Machine-learning estimates for possibly hypothetical materials (not simulated directly)

an ML model of the study of a defect (r2SCAN+rVV10, against HSE06's band edges) run on PdGeS3 (space group C2/m), Pt on S's site (remark: further charges may be stable) finished: defect formation enthalpy at mid-gap EF under the growth conditions most favourable to the defect = 2.13 eV
ML-r2SCAN+rVV10 with HSE06 band edges run on Mg2HgZnSe4 (space group I-42m), Li on Mg's site, in the growth that favours it most (remark: further charges may be stable) finished: defect formation energy E^f for a mid-gap Fermi level = 0.32 eV
ML-r²SCAN run on Ca₈Sc₂₄Fe₇Cu (space group #2) finished: compression modulus = 43.9 GPa
ML-r2SCAN+U run on MgMnF6 (space group R-3), (10-11) surface, from the bulk band edges finished: E_vac − E_VBM = 10.86 eV
ML-r2SCAN+rVV10 run on Ca₂CdSb₂ (space group #62) finished: effective hole mass = 0.33 m₀
ML-r²SCAN run on B₁₄O₁₂N₁₃ (space group #147), V_N⁰ center, N-rich conditions finished: formation enthalpy = 3.62 eV
ML-HSE run on GaICl2 (space group C2/m) finished: estimated bandgap = 4.02 eV
ML-RPBE run on RbCs₂NaIn₄O₈(10-116) surface (space group #166) finished: adsorption energy of CO calculated with the RPBE functional = -0.77 eV
ML-r²SCAN run on CrMgN (space group Cmmm) finished: ρ(300 K) = 28.7 μΩ·cm
ML-r2SCAN+U run on LaCoAsO₆ (space group #5) finished: effective hole mass = 4.9 m₀
ML-r²SCAN run on Fe (space group #194), dilute limit of Se doping finished: solution enthalpy referenced to the pure solute element = 0.84 eV
ML-r2SCAN+rVV10 with HSE06 band edges run on Pd(001) on C(111) (diamond structure) finished: electron barrier height = 3.92 eV
ML-r2SCAN with HSE06 band edges run on pyrite-type PtAs₂, S_As center (remark: further charges may be stable) finished: trap level Et − Ev (+1/0) = 0.58 eV
ML-r²SCAN run on Hf₂Ni₂InSb(101) surface (space group #122) finished: γ_surf = 1.99 J m⁻²
ML-r2SCAN+rVV10 run on HfSiAlON glass (30.2 at.% Hf, 3.7 at.% Si, 3 at.% Al, 44.8 at.% O and 18.3 at.% N) (remark: a learned potential made the glass) finished: density ρ = 8.83 g/cm³
ML-r2SCAN+rVV10 with HSE06 band edges run on Sc₂CF₂ (space group #164), Mn_Sc center (remark: further charges may be stable) finished: trap level Et − Ev (+1/0) = 0.70 eV
ML-r²SCAN run on Ba₈PbSn₇O₁₆(10-1) surface (space group #1) finished: γ_surf = 0.47 J m⁻²
ML-r²SCAN run on LaBi2O4Br (space group P4/mmm), at 300 K finished: lattice contribution to thermal conductivity in the isotopically pure limit = 5.5 W m-1 K-1
ML-r²SCAN run on Al₇FePd₂O₁₆(11-3) surface (space group #14) finished: E_vac − E_VBM = 6.67 eV
ML-r²SCAN run on K₃LiCd₄In₄P₈ (space group #160) finished: lattice contribution to the thermal conductivity at 300 K (directional average, single isotope per element, r2SCAN + BTE) = 1.88 W m-1 K-1
ML-HSE06 with spin–orbit coupling run on In₀.₈₇₅Ga₀.₁₂₅As/AlSb heterostructure (substrate: InP(001)) (remark: this method failed a lab check) finished: valence band offset of In₀.₈₇₅Ga₀.₁₂₅As with respect to AlSb = -0.35 eV
ML-r2SCAN with HSE06 band edges run on Cd₂SnGeP₄ (space group #82), Er_Cd center (remark: further charges may be stable; 4f levels left out) finished: trap level Et − Ev (+1/0) = 1.42 eV
ML-r²SCAN run on Hf₂WSi₂ (space group #127) finished: formation enthalpy = -0.71 eV/atom
ML-r²SCAN run on stack with a mixed oxide of boron (75%) and ytterbium (25%) between amorphous SiO₂ and amorphous HfO₂ (remark: a learned potential made the glass; this method failed a lab check; the HfO2 is largely crystalline) finished: ΔVth = -0.160 V